non-crystalline Ge<sub>27</sub>Sb<sub>13</sub>Se<sub>60</sub> by ML-r²SCAN (remark: a learned potential made the glass) => static dielectric constant ε<sub>0</sub> 15
non-crystalline B<sub>0.85</sub>Lu<sub>0.11</sub>Nb<sub>0.04</sub>O<sub>1.54</sub> by ML-r²SCAN (remark: a learned potential made the glass) => static dielectric constant ε<sub>0</sub> 5.3
non-crystalline Si<sub>0.65</sub>Al<sub>0.35</sub>O<sub>x</sub>N<sub>y</sub> (N/(N+O) = 0.24) by ML-r²SCAN (remark: a learned potential made the glass) => static dielectric constant ε<sub>0</sub> 6.4
amorphous Si96Ca4 oxynitride with 16% N by ML-r²SCAN (remark: a learned potential made the glass) => static dielectric constant ε<sub>0</sub> 4.8
non-crystalline Sc<sub>0.44</sub>Ti<sub>0.3</sub>Si<sub>0.26</sub>O<sub>1.78</sub> by ML-r²SCAN (remark: a learned potential made the glass) => static dielectric constant ε<sub>0</sub> 16
non-crystalline As<sub>17</sub>Se<sub>48</sub>Si<sub>17</sub>Sn<sub>18</sub> by ML-r²SCAN (remark: a learned potential made the glass) => static dielectric constant ε<sub>0</sub> 15
non-crystalline Al<sub>0.49</sub>W<sub>0.34</sub>B<sub>0.14</sub>Si<sub>0.03</sub>O<sub>x</sub>N<sub>y</sub> (N/(N+O) = 0.6) by ML-r²SCAN (remark: a learned potential made the glass) => static dielectric constant ε<sub>0</sub> 12
non-crystalline Si<sub>0.67</sub>B<sub>0.2</sub>In<sub>0.13</sub>O<sub>1.835</sub> by ML-r²SCAN (remark: a learned potential made the glass) => static dielectric constant ε<sub>0</sub> 4.8